ML-r2SCAN predicts that Hf2TaCu6 (space group P6/mmm) has a reflectivity at 650 nm of 63.5 %.

ML-r2SCAN predicts that Co1 S5 (space group P2/m) has a reflectivity at 650 nm of 38.1 %.

ML-r2SCAN+rVV10 gives As1 Mn3 Sb1 (space group P63/mmc) a reflectivity at 650 nm of 50.2 %.

ML-r2SCAN gives B6 Ir21 Zn2 (space group Fm-3m) a reflectivity at 650 nm of 64.3 %.

ML-r2SCAN gives Ge3 Ir1 Rh1 Ru1 W5 (space group Pmmm) a reflectivity at 650 nm of 58.6 %.

ML-r2SCAN predicts that Ca3Cu3B (space group Fd-3m) has a reflectivity at 650 nm of 62.7 %.

ML-r2SCAN predicts that Al37 Cu4 Ni7 Zr8 (space group P2) has a reflectivity at 650 nm of 57.1 %.

ML-r2SCAN predicts that Ca1 La1 Pt2 (space group P4/mmm) has a reflectivity at 650 nm of 53.3 %.

ML-r2SCAN gives Ni1 Rh1 Ta1 Ti1 (space group P4mm) a reflectivity at 650 nm of 53.0 %.

ML-r2SCAN predicts that Cu3 Rh6 Ti2 Y3 Zr6 (space group F-43m) has a reflectivity at 650 nm of 52.6 %.

ML-r2SCAN predicts that Ti4SnPbS2 (space group R3m) has a reflectivity at 650 nm of 54.3 %.

ML-r2SCAN predicts that Ag2 Ir1 Sr1 (space group R3m) has a reflectivity at 650 nm of 48.1 %.

ML-r2SCAN predicts that Al2Ga2BC (space group Cmmm) has a reflectivity at 650 nm of 54.1 %.

ML-r2SCAN gives Cu7 Pd3 Ru1 Te4 (space group P-42m) a reflectivity at 650 nm of 53.3 %.

ML-r2SCAN predicts that Ca5 Pd5 Sn8 Y8 (space group P-4m2) has a reflectivity at 650 nm of 48.1 %.

ML-r2SCAN+rVV10 gives Ga4 Mg1 Te8 (space group F-43m) a reflectivity at 650 nm of 32.2 %.

ML-r2SCAN gives S1 Sc1 Se1 (space group P4/nmm) a reflectivity at 650 nm of 47.0 %.

ML-r2SCAN gives Ge1 Pd7 Sb1 Si1 (space group P-1) a reflectivity at 650 nm of 56.4 %.

ML-r2SCAN gives HfSi3BMo5 (space group P4/m) a reflectivity at 650 nm of 54.4 %.

ML-r2SCAN gives Nd1 Sb1 Ti2 (space group Cmcm) a reflectivity at 650 nm of 48.5 %.

ML-r2SCAN gives Au4 Mg2 Y1 Zr1 (space group P4/mmm) a reflectivity at 650 nm of 55.7 %.

ML-r2SCAN predicts that Rh4 Sb1 Zn1 (space group P6/mmm) has a reflectivity at 650 nm of 65.2 %.

ML-r2SCAN gives Au1 La1 Pd1 Sn2 (space group P21/m) a reflectivity at 650 nm of 52.2 %.

ML-r2SCAN predicts that Rh2 Ru1 Ta3 (space group Imma) has a reflectivity at 650 nm of 51.2 %.